Predictions of a model fitted to DFT for known or invented materials (not calculations):

monoclinic Ba3Zn4Te3W3O22 in #5, O self-interstitial; ML-r2SCAN+rVV10 with HSE06 band edges (remark: further charges may be stable); (+/0) donor level above the valence band: 1.10 eV
Sr2MgGe2O7 melilite, vacant O site; ML-HSE06 (remark: further charges may be stable); (+/0) donor level above the valence band: 1.97 eV
orthorhombic BaMgF4 in #36, vacant F site; ML-HSE06 (remark: further charges may be stable); (+/0) donor level above the valence band: 7.73 eV
tetragonal Na2Si4O9 in #113, vacant O site; ML-DD-RSH-CAM (remark: further charges may be stable); (+/0) donor level above the valence band: 5.16 eV